{"compound": "hexagonal Al2GaRh", "space_group": "P63/mmc", "method": "ML-optB86b-vdW", "formation energy [eV/atom]": -0.55}
{"compound": "Ta5Sb4–β-Ga2O3 (100) interface", "method": "ML-r2SCAN with HSE06 band edges", "remark": "this method failed a lab check", "electron barrier [eV]": 0.66}
{"compound": "orthorhombic AgYSrTeSe2(010)", "space_group": "Cmcm", "method": "ML-r2SCAN+rVV10", "ionization potential [eV]": 3.24}
{"compound": "tetragonal NiAs2O4", "space_group": "P42/mbc", "method": "ML-r2SCAN+U", "bulk modulus [GPa]": 75}